Estimates, from a fitted model

# ML-estimated fundamental band gap [electron-volts]; ML-estimated bulk modulus K [GPa]; ML-estimated Debye temperature [kelvin]
Cs2RbBiCl6, 3.34 15 143
TbDy0.05In2.95S6, 1.19 73 271
Lu0.01Yb0.99TiTaO6, 3.88 170 456
Cd6Sn6O24H12, 3.66 100 390
Be0.75Cd0.25Se (P63mc), 3.56 78 326
PrS0.8Se0.2F, 2.59 100 335
ZrTl2Se2O6F2 (No. 64), 3.87 34 216
BaZnGeO4, 4.89 80 343
Cu1.75Bi0.25O (Pn-3m), 2.01 90 178
CsF3, 3.65 14 144
LiGd4AuO8, 2.83 130 359
K2Ca3Si6O16, 6.99 68 518
Cs2Pt3Se4, 1.65 21 110
BiSbTe2O, 0.42 46 164
Ga0.3Sb1.7Se0.3, 0.57 37 206
Ho0.8Er0.2Ni0.92Sb, 0.15 100 315